Calculated results with some random noise added

monoclinic HfO2, Sr-on-Hf substitution directly beside an interstitial H atom | approximate HSE06 | transition level above valence band (-1/-3) 4.69 eV